| Compound | Space group | Case | Functional | Result |
|---|---|---|---|---|
| YNi4Sb2 | P42/mnm | (211) surface | an ML model of the study of adsorption in HSE06 (starting from r2SCAN's structures) | adsorption energy of S by HSE06 -2.13 eV |
| tetragonal C2MoZr | P4/mmm | (101) slab | an ML model of the study of adsorption in HSE06+D4 (starting from r2SCAN's structures) | adsorption energy of H by HSE06+D4 -0.71 eV |
| NiPdAs | P4/nmm | (203) surface | an ML model of the study of adsorption in HSE06 (starting from r2SCAN's structures) | adsorption energy of CH3 by HSE06 0.78 eV |
| trigonal O9Sr3TiV2 | P-3m1 | (10-10) slab | ML-RPBE | adsorption energy of C by RPBE 3.97 eV |
| monoclinic Ir5Ni3 | C2/c | (20-1) slab | an ML model of the study of adsorption in HSE06 (starting from r2SCAN+rVV10's structures) | adsorption energy of H by HSE06 -0.71 eV |
| LuTc4Ge2 | Pnnm | (110) surface | ML-DFT (r2SCAN) | adsorption energy of H by r2SCAN -0.89 eV |
| trigonal CuHfPd5V4 | P3 | (11-20) slab | ML-RPBE | adsorption energy of H by RPBE -0.63 eV |
| cubic MgMn4Zr | F-43m | (110) slab | an ML model of the study of adsorption in HSE06 (starting from r2SCAN+rVV10's structures) | adsorption energy of O by HSE06 -2.30 eV |
| rhombohedral Cu2LaNi | R3m | (11-26) slab | an ML model of the study of adsorption in HSE06+D4 (starting from r2SCAN+rVV10's structures) | adsorption energy of O by HSE06+D4 -2.18 eV |
| monoclinic Ag4Ba2GeSiTe8 | P21/c | (100) slab | an ML model of the study of adsorption in HSE06 (starting from r2SCAN+rVV10's structures) | adsorption energy of H by HSE06 0.75 eV |
| cubic GePt3 | Pm-3m | (100) slab | ML-RPBE | adsorption energy of N by RPBE 0.84 eV |
| rhombohedral Na3Nb4O12Sr | R-3c | (10-14) slab | an ML model of the study of adsorption in HSE06 (starting from r2SCAN's structures) | adsorption energy of OH by HSE06 -0.89 eV |
| tetragonal Al5Fe2Zr | I4/mmm | (102) slab | ML-BEEF-vdW, on RPBE's structures | adsorption energy of H by BEEF-vdW -0.53 eV |
| CdGa3Hg3TeAs9 | P63mc | (10-10) surface | ML-DFT (r2SCAN) | adsorption energy of N by r2SCAN 1.45 eV |
| orthorhombic AgCa2Ge3 | Fmmm | (010) slab | ML-RPBE | adsorption energy of N by RPBE 0.46 eV |
| orthorhombic Al12Ba3Se20 | Pmn21 | (010) slab | ML-RPBE | adsorption energy of H by RPBE 0.07 eV |